Surrogate-model predictions:

Calculations on NiSn3Bi8S16 (space group P21/m) with ML-DFT-r2SCAN yield a conduction-band effective mass of 0.81 mₑ.

With ML-OFR2, we obtain for Y4NbFe3Pd6Ru4 (space group P2/c) an E_f of -0.39 eV atom⁻¹.

With ML-r2SCAN+rVV10 with HSE06 band edges, we obtain for the hexagonal La (0001)/trigonal SrZn2P2 (10-11) contact (remark: this method failed a lab check) a Schottky barrier Φn of 0.42 eV.

Calculations on Ra6Pd5S16 (space group I4/mmm) with ML-r2SCAN and r2SCAN+rVV10 yield an ε(0) of 14.7.